crystal	space group	theory	hole mass parallel to the c-axis [m_0]
SmGeNbO₆	P3̄1c, No. 163	ML-r2SCAN	2.0